Read every value below as a machine-learned estimate of what the stated method would give, not as a calculation or measurement. Some random noise has been added.

The ML-estimated hybrid DFT (HSE06) number for the binding energy (positive if they attract) (between neutral defects) of the (Fe$_\text{i}$–V$_\text{N}$) defect complex in c-boron nitride is 6.2 eV.
Evaluating the total binding energy (energy released on assembling the neutral cluster from isolated neutral defects) for a dopant-vacancy complex of composition Sb3MgV in diamond-cubic Ge with ML-estimated hybrid DFT (HSE06) gives 6.4 eV.
For a pair made of sodium in an interstitial position and a phosphorus atom occupying a tungsten lattice site (Na_i–P_W) in tungstenite (WS2) (P63/mmc, no. 194), the binding energy (positive if they attract) (between neutral defects) at the ML-estimated hybrid DFT (HSE06) level of theory is 1.5 eV.
For a system consisting of the defect in diamond-cubic germanium (Fd-3m) made by adding a single Mn interstitial to a vacant site bordered by one C in substitutional positions, the ML-estimated hybrid DFT (HSE06) attachment energy (one extra neutral interstitial joining a neutral cluster, positive if bound) is 4.5 eV.
In ML-estimated DFT (r2SCAN), the segregation energy per dopant atom associated with a substitutional C atom placed at the Mo₃P-on-Si(111) interface (remark: an idealized interface) is -1.3 eV.
The ML-estimated DFT (r2SCAN) value of the segregation energy per dopant atom for the Cr interstitial at the interface of K on SiGe(110) (remark: an idealized interface) is about -1.42 eV.
In the ML-estimated hybrid DFT (HSE06) description of a vacancy decorated with three S and one C on adjacent substitutional sites in diamond-cubic Ge (Fd-3m) (remark: all defects neutral), the cumulative binding energy is about 6.83 eV.
Modelling substitutional P located at the Si(100)/YPd₃ (relaxed from COD 1522384) boundary (remark: an idealized interface) with ML-estimated DFT (r2SCAN), one finds that the segregation energy (final minus initial energy as the dopant leaves the semiconductor interior for the best interface site) is about -0.84 eV.
Within ML-estimated hybrid DFT (HSE06), the E_bind (neutral defects, positive means attraction) for a complex of substitutional Cr on the In site and Hf at an interstitial site (Cr_{In}–Hf_{i}) in cubic In2O3 comes to 1.6 eV.
At the ML-estimated DFT (r2SCAN) level, the interface segregation energy (referenced to the dopant inside the semiconductor, negative if the best interface site attracts it) for an interstitial Na atom placed at the a-Zr₀.₉Al₀.₁O₁.₉₅-on-Si(100) interface (remark: an idealized interface; a learned potential made the glass) is -3.2 eV.
If you need the binding energy of the complex for neutral defects (positive if bound) for an O monovacancy next to substitutional Mg on the Be site in wurtzite beryllia (P63mc, hexagonal), ML-estimated hybrid DFT (HSE06) gives 0.2 eV.
The ML-estimated DFT (r2SCAN) data give the film-substrate work of separation (including relaxation, with the impurity remaining on the surface where it is more stable) for a layer of Ga(010) on a substrate of CoSi(001) (FeSi type) with Cl impurities at 6.3e14 cm⁻² sandwiched between them (remark: not checked against measurements) as 0.79 J/m^2.
Within the ML-estimated hybrid DFT (HSE06) approximation, the interstitial binding energy (relative to the existing neutral cluster and a distant neutral interstitial, positive if bound) for the complex formed when N at an interstitial site joins a dopant-vacancy complex of composition Zn4V in diamond cubic Si (Fd-3m) takes the value about 2.24 eV.
